These calculated values have been blurred a little, so none is exact.

In this work, the E(Ge site, 6th atomic layer of Ge) − E(main interface site) for Sb substituting for Ge or Si at the interface between Si0.5Ge0.5 and the Ge(001) substrate (1.55 × 10¹⁴ atoms per square centimeter) (remark: the alloy is an ordered stand-in) at the approximate r²SCAN level is about 0.09 eV.
In the case of the In0.5Al0.5As/In0.5Ga0.5As(001) heterojunction with an interfacial Cl interstitial (1.44 × 10¹⁴ atoms per square centimeter), the segregation energy E_seg from the In0.5Ga0.5As interior from approximate HSE is about -0.2 eV.
Entry for substitutional tantalum on the tungsten site complexed with substitutional nitrogen on the sulfur site (Ta_W–N_S) in 2H-tungsten disulphide (No. 194): approximate r²SCAN lowest obtained energy ΔE_min at 5.06 Å defect spacing and charge -2, measured from the closest-pair configuration = -0.19 eV.
With exchange and correlation described by approximate r²SCAN, the change in band lineup (Al0.25Ga0.75As minus GaAs) for Sc in place of Al or Ga at the interface of Al0.25Ga0.75As on GaAs(001) (0.78×10¹⁴ per cm²) is about 0.0 eV.
Q: What is the approximate r2SCAN+rVV10 energy per unit area to separate the interface into unrelaxed slabs for the platinum (110)/1L-BiOCl contact? A: about 0.75 J m⁻².
According to approximate HSE, the ΔE (substituting for As in bulk In0.5Ga0.5As, relative to the main interface site) for Se substituting for As or P at the In0.5Ga0.5As/InP(001) interface (1.43 × 10¹⁴ atoms per square centimeter) equals about -0.03 eV.
Question: For substitutional nitrogen on the arsenic site complexed with substitutional carbon on the arsenic site (N_As–C_As) in ZB gallium(III) arsenide, what is the pairing energy (neutral defects, positive if bound) in approximate HSE? Answer: -0.45 eV.
We report the approximate HSE migration barrier in all three dimensions for C_i migration in bixbyite indium sesquioxide (4+ charge state) as about 2.26 eV.
For an aluminum vacancy complexed with substitutional silicon on the aluminum site (V_Al–Si_Al) in theta-aluminium oxide (remark: the host may rearrange around Si_Al–v_Al(0)), the approximate HSE pairing energy (neutral defects, positive if bound) is 5.81 eV.
